# Machine-learning estimates for possibly hypothetical materials

We ran ML-r2SCAN with HSE06's shift on a-SiO2-SrO (34 mol% SrO, balance SiO2) (remark: a learned potential made the glass; this method failed a lab check) and found that its predicted optical band gap E_g from the Tauc plot is 6.23 eV.
We ran ML-RPBE on a (0001)-oriented surface of trigonal Au2Sn [P-3m1, No. 164] and found that its E_ads(S) from RPBE is 0.28 eV.
We ran ML-r2SCAN+rVV10 on a-Sn0.55Hf0.45O2 (remark: a learned potential made the glass) and found that its material density is 7.84 g/cm^3.
When a (010)-oriented surface of orthorhombic Ba2S3Sn5 [Ibam, No. 72] is calculated with ML-r2SCAN meta-GGA, the γ_surf is 0.28 J m-2.
When a (102)-oriented surface of tetragonal CrIr5P [P4/mmm, No. 123] is calculated with ML-RPBE, the E_ads(H) from RPBE is -0.56 eV.
When a (111)-oriented surface of tetragonal Mn6Ge2W7CN9 [P4/mmm, No. 123] is calculated with an ML model of the study of adsorption in HSE06+D4 (starting from r2SCAN's structures), the adsorption energy ΔE_H calculated with HSE06+D4 is -1.04 eV.
We ran ML-r2SCAN+rVV10 with HSE06 band edges on Pnnm CuSe2(010) on Fdd2 Sr3P4(010) (remark: this method failed a lab check) and found that its electron Schottky barrier is 0.97 eV.
We ran ML-r2SCAN meta-GGA on monoclinic Si2Bi2TeS3 [P21, No. 4] and found that its mean κ_lat at 300 K with no phonon–isotope scattering (r2SCAN phonon BTE) is 1.05 W m⁻¹ K⁻¹.
When amorphous Sb13Ga11Te57Se19 is calculated with an ML model of a learned potential, the mass density ρ_m is 5.56 g/cm^3.
We ran ML-r2SCAN meta-GGA on Sr2Ag2O3 [Cc] and found that its high-frequency dielectric constant ε_∞ (r2SCAN) is 4.64.
When Nb on the Ti site (Nb_Ti) in tetragonal TiSnO4 [I41md, No. 109] is calculated with ML-HSE06 hybrid DFT (remark: further charges may be stable), the (+1/0) thermodynamic transition level above the valence band edge is 3.05 eV.
When hexagonal LiMgTa2HO4 [P-6c2, No. 188] is calculated with ML-HSE06 hybrid DFT, the predicted bandgap is 2.57 eV.
We ran ML-r2SCAN+rVV10 on a-SnO2-Al2O3-HfO2 (15.6 mol% HfO2 and 11.7 mol% Al2O3, balance SnO2) (remark: a learned potential made the glass) and found that its energy of formation ΔE_f is -2.29 eV per atom.
We ran ML-r2SCAN+rVV10 on orthorhombic CaBe2Sb2 [Fddd, No. 70] and found that its predicted bandgap is 0.29 eV.
We ran ML-r2SCAN meta-GGA on a (100)-oriented surface of monoclinic La6SnP2Te3 [C2/m, No. 12] and found that its γ_surf is 0.56 J m-2.
We ran ML-r2SCAN meta-GGA on SiGe(110) with a FeB4 overlayer and found that its γ_int is 1.43 J m-2.